Calculated results with some random noise added

- ferroelectric orthorhombic HfO2, zirconium replacing a hafnium atom next to the oxygen vacancy: approximate HSE06 pair binding energy at total charge -1 0.35 eV